Estimated by a model fitted to DFT

Calculations on Ag on Si's site next to interstitial Co in diamond cubic Si in Fd-3m with ML-estimated DFT-HSE06 yield a binding energy (positive if they attract) (between neutral defects) of 1.4 eV.